Approximate values from a learned model for materials that may not exist (not simulated directly)

compound & symmetry & functional & largest ω$_{LO}$ among the polar modes [cm⁻¹] \\
\hline
GaI2 & R-3m & ML-r2SCAN+U+rVV10 and HSE06 & 215 \\
CaAl7TlSb4Te6Se & P21/c & ML-r2SCAN+rVV10 and r2SCAN & 385 \\
triclinic O$_{8}$TeV$_{3}$ & P1 & ML-PBEsol+U & 891 \\
trigonal S$_{4}$Se$_{2}$W$_{3}$ & P$\bar{3}$m1 & ML-r2SCAN & 436 \\